Neural-network predictions for materials that may not exist (not first-principles results).

Ca2CrFeAs4Ir2 in Amm2 / ML-r2SCAN meta-GGA / max. atomic-sphere spin moment m_s: 2.86 Bohr magnetons